Rough figures, taken from calculations and perturbed at random.

The approximate HSE06 data give the migration barrier (along [0 0 1]) for Mo migration by the interstitial mechanism in GeO2 (P3121, α-quartz, charge +2, unpaired electrons: 2) as about 1.0 eV.
The migration barrier (along [0 0 1]) that approximate r2SCAN assigns to Ta migration by the interstitial mechanism in Si2N2O (Cmc21, orthorhombic, charge +2, unpaired electrons: 3) is about 0.60 eV.
Here the migration barrier (along [0 0 1]) for diffusion of interstitial C in monoclinic hafnium dioxide (q=+4) is given by approximate HSE06 as about 1.0 eV.
Here the migration barrier (in all three dimensions) for diffusion of interstitial P in zinc-blende boron nitride (q=-1) (remark: The r2SCAN search in the smaller supercell gave a path whose top lies 0.3 eV above this path's highest saddle in that same cell) is given by approximate r2SCAN as 5.26 eV.
Q: What is the approximate r2SCAN migration barrier (in all three dimensions) for N migration by the interstitial mechanism in Ti (P63/mmc, hcp)? A: about 2.39 eV.
Using approximate HSE06, we find that the migration barrier (in all three dimensions) for diffusion of interstitial Cl in rhombohedral lithium metatantalate (q=-1) (remark: In r2SCAN another form that isn't compact lies up to 0.3 eV below the one that the barrier counts from) is about 1.05 eV.
Our approximate HSE06 estimate of the migration barrier (along [0 0 1]) for diffusion of interstitial Au in polar orthorhombic hafnium dioxide (q=+3) is 1.90 eV.
The value we adopt for the approximate HSE06 migration barrier (in all three dimensions) of diffusion of interstitial Al in zinc-blende indium(III) phosphide (q=+3) is 1.96 eV.
The migration barrier (in all three dimensions) for diffusion of interstitial Au in wurtzite zinc(II) oxide (q=+1), according to approximate r2SCAN, is 0.9 eV.
If you need the migration barrier (within the (0 0 1) plane) for diffusion of interstitial Ge in hexagonal lanthanum(III) oxide (q=+4) (remark: The lowest form's or the saddle's largest moves, in the smaller cell and then in HSE06, add up to over 0.8 Å, so HSE06's value is less sure), approximate HSE06 gives about 1.3 eV.
Applied to diffusion of interstitial Ag in wurtzite beryllia (q=+1) (remark: In r2SCAN a form with the displaced host atom further from the guest, or the host further rearranged, lies up to 0.2 eV below the lowest compact form), approximate HSE06 gives the migration barrier (within the (0 0 1) plane) as 0.88 eV.
With approximate HSE06, the migration barrier (in all three dimensions) for diffusion of the Cl_S-V_S complex in zinc-blende ZnS (q=+3) (remark: The guest and the vacancy have formal charges of one sign, so they may repel, and be kept together only by the definition) is 1.59 eV.
For diffusion of interstitial Mo in bulk 2H-tungsten(IV) selenide (q=+1, unpaired electrons: 5), the migration barrier (within the (0 0 1) plane) expected from approximate HSE06 is 0.4 eV.
We consider diffusion of the S_O-V_O complex in α-quartz germanium oxide (q=+2), for which the approximate HSE06 migration barrier (along [0 0 1]) is about 2.79 eV.
Method: approximate r2SCAN; property: migration barrier (within the (0 0 1) plane); structure: N migration by the vacancy mechanism in SiC (P63mc, 4H, on C's site, paired with a vacancy of C, charge -1); value: about 3.94 eV.
The migration barrier (in all three dimensions) that approximate r2SCAN assigns to diffusion of interstitial Be in rhombohedral lanthanum aluminum oxide (q=+2) is 1.2 eV.
We consider diffusion of interstitial Ru in diamond-cubic carbon (q=0, unpaired electrons: 2) (remark: If the spin changes on the way, to 0 unpaired electrons, the barrier in r2SCAN could be as low as 4.01 eV; If the spin changes on the way, to 0 unpaired electrons, the barrier in HSE06 could be as low as 3.85 eV), for which the approximate HSE06 migration barrier (in all three dimensions) is 4.13 eV.
